# Learned estimates of DFT results for possibly hypothetical materials (not first-principles results)

| Compound | Method | Schottky barrier to the conduction band [eV] |
|---|---|---|
| Os (0001)–sinoite-structured Si2N2O (010) interface | ML-r2SCAN+rVV10 with HSE06 band edges | 4.31 |